ML estimates for known or invented materials.

an ML model of a learned potential run on amorphous Se13Te87 finished: density = 5.72 g/cm^3
ML-RPBE run on Y₂Bi₂Te(001) surface (space group P4/nmm) finished: RPBE-calculated oxygen adsorption energy ΔE_O* = -0.33 eV
ML-r²SCAN+rVV10 with HSE06 band edges run on FePt (001)/MgAl₂O₄ (111) Schottky contact (remark: this method failed a lab check) finished: barrier height ΦBn = 2.62 eV
ML-HSE06 run on TiZn₂GeS₆ (space group R3c), Sᵢ (remark: further charges may be stable) finished: (0/+) thermodynamic transition level above the valence band edge = 0.61 eV
ML-r²SCAN+rVV10 with HSE06 band edges run on BiOI (001) with a NaF (100) overlayer finished: valence band offset of NaF with respect to BiOI = -1.61 eV
ML-r²SCAN+rVV10 with HSE06 band edges run on Mo (100)/Cs₂ZrCl₆ (110) Schottky contact (remark: this method failed a lab check) finished: barrier height ΦBn = 0.55 eV
ML-r²SCAN+rVV10 run on Lu5O7 (space group C2/m), (001) surface finished: WF = 3.32 eV
ML-r²SCAN run on AlInGa₅Bi₃O₁₅ (space group P1̄), T/K = 300 finished: lattice thermal conductivity κl in the absence of isotopic disorder = 2.99 W/(m·K)
ML-r²SCAN run on Sc₅SiS₄ (space group I4/m) finished: electron-phonon resistivity at 300 K = 21.6 uOhm cm
ML-r²SCAN run on LaNaSn₂(212) surface (space group P4/mmm) finished: WF = 3.06 eV
ML-r²SCAN run on SrYPt (space group Cmcm) finished: formation energy per atom = -0.83 eV per atom
ML-r²SCAN run on Hf4SeS3 (space group P-6m2) finished: bulk modulus K = 154 GPa